These calculated values have been blurred a little, so none is exact

[approximate r²SCAN] 3C-SiC, interstitial ruthenium (Ru(i)) diffusion, doubly positive: 3D migration barrier = 3.23 eV
[approximate HSE] bixbyite Y2O3, yttrium-site vacancy (V(Y)) (remark: the host may rearrange around v_Y(+2); the host may rearrange around v_Y(+1); a lower state of v_Y(+2) may be missing): (2+/+) CTL above the VBM = 0.57 eV